* β-Al0.75Ga1.25O3/β-Al0.5In0.25Ga1.25O3 on β-In0.25Ga1.75O3(001): an ML model of a dielectric-dependent hybrid + SOC (remark: this method failed a lab check) valence band offset of the first layer with respect to the second layer -0.08 eV
* KNbO<sub>3</sub>/LaSc<sub>0.5</sub>Lu<sub>0.5</sub>O<sub>3</sub> heterostructure, (001) orientation, at the in-plane lattice constant of SrTiO<sub>3</sub>: an ML model of a dielectric-dependent hybrid + SOC (remark: this method failed a lab check) valence band offset of the first layer with respect to the second layer -0.47 eV
* La<sub>0.5</sub>Bi<sub>0.5</sub>InO<sub>3</sub>/SrZrO<sub>3</sub> heterostructure, (001) orientation, at the in-plane lattice constant of PrScO<sub>3</sub>: an ML model of a dielectric-dependent hybrid + SOC (remark: this method failed a lab check) valence band offset of the first layer with respect to the second layer 1.17 eV
* CaSnO<sub>3</sub>/KTa<sub>0.5</sub>Nb<sub>0.5</sub>O<sub>3</sub> heterostructure, (001) orientation, at the in-plane lattice constant of GdScO<sub>3</sub>: an ML model of a dielectric-dependent hybrid + SOC (remark: this method failed a lab check) valence band offset of the first layer with respect to the second layer -0.66 eV
* BaTiO3/LaScO3 on Ba0.5Sr0.5HfO3(001): an ML model of a dielectric-dependent hybrid + SOC (remark: this method failed a lab check) valence band offset of the first layer with respect to the second layer 0.44 eV
* SrZr<sub>0.75</sub>Sn<sub>0.25</sub>O<sub>3</sub>/KTaO<sub>3</sub> heterostructure, (001) orientation, at the in-plane lattice constant of BaSn<sub>0.25</sub>Ti<sub>0.75</sub>O<sub>3</sub>: an ML model of a dielectric-dependent hybrid + SOC (remark: this method failed a lab check) valence band offset of the first layer with respect to the second layer -0.41 eV
* Ba0.5Ca0.5HfO3/BiAl0.25Sc0.75O3 heterostructure, strained to LaScO3 (001): an ML model of a dielectric-dependent hybrid + SOC (remark: this method failed a lab check) valence band offset of the first layer with respect to the second layer -1.36 eV
* β-Al<sub>0.75</sub>Ga<sub>1.25</sub>O<sub>3</sub>/β-Al<sub>0.75</sub>In<sub>0.5</sub>Ga<sub>0.75</sub>O<sub>3</sub> heterostructure, (001) orientation, at the in-plane lattice constant of β-Al<sub>0.25</sub>In<sub>0.5</sub>Ga<sub>1.25</sub>O<sub>3</sub>: an ML model of a dielectric-dependent hybrid + SOC (remark: this method failed a lab check) valence band offset of the first layer with respect to the second layer -0.03 eV
* β-AlIn0.25Ga0.75O3/β-Al0.75In0.5Ga0.75O3 on β-Al0.5In0.5GaO3(001): an ML model of a dielectric-dependent hybrid + SOC (remark: this method failed a lab check) valence band offset of the first layer with respect to the second layer -0.15 eV
* KNb<sub>0.75</sub>Sb<sub>0.25</sub>O<sub>3</sub>/LaScO<sub>3</sub> heterostructure, (001) orientation, at the in-plane lattice constant of La<sub>0.5</sub>Y<sub>0.5</sub>Al<sub>0.25</sub>Lu<sub>0.75</sub>O<sub>3</sub>: an ML model of a dielectric-dependent hybrid + SOC (remark: this method failed a lab check) valence band offset of the first layer with respect to the second layer -0.07 eV
* Ba0.5Sr0.5Sn0.5Ti0.5O3/CaSnO3 on NaTa0.25Nb0.75O3(001): an ML model of a dielectric-dependent hybrid + SOC (remark: this method failed a lab check) valence band offset of the first layer with respect to the second layer 0.46 eV
* K0.5Ag0.5NbO3/K0.5Na0.5TaO3 on SrTiO3(001): an ML model of a dielectric-dependent hybrid + SOC (remark: this method failed a lab check) valence band offset of the first layer with respect to the second layer 0.72 eV